Estimates, from a fitted model

Re: ML-estimated thermal conductivity of Nd<sub>0.2</sub>Ga<sub>0.8</sub>As
It's 1.6 W/mK.
The room-temperature ML-estimated heat conductivity of H<sub>4</sub>O<sub>10</sub>S<sub>2</sub>Ti comes to 2.99 W/(m K).
In the case of TlIn0.96Al0.04Te2, the room-temperature ML-estimated total thermal conductivity is 0.395 W/m·K.
TbSbSe3 shows an ML-estimated thermal conductivity κ of around 0.0171 W/(cm K).
A: Ca2TeSe has an ML-estimated total thermal conductivity of 6.9 W/m·K.
In contrast, NiGe<sub>3</sub>As<sub>4</sub> has an ML-estimated thermal conductivity of 2.1 W/(m K).
Hi all, just a reminder that the ML-estimated heat conductivity of CaNa<sub>2</sub>Nb<sub>2</sub>O<sub>7</sub> is 0.92 W/mK.